Learned estimates of DFT results for possibly hypothetical materials (not simulated directly).

Within ML-r2SCAN, NaTm2AgPd2O8 (space group Imm2) is found to have an electron effective mass m* of 1.0 m_e.
I on Se's site in YLa3Se6 (space group P21/m) was studied in ML-r²SCAN with HSE06 band edges (remark: further charges may be stable), where its (+/0) charge transition level above the VBM equals 1.4 eV.